Rough figures, taken from calculations and perturbed at random

monoclinic HfO2, nearest-neighbor pair of interstitial copper and a barium atom occupying a hafnium site
functional: approximate HSE06
remark: Ba_Hf–Cu_i(+3) may not be converged; the host may rearrange around Ba_Hf–Cu_i(+3)
position of the +3/+2 level above the VBM: 1.08 eV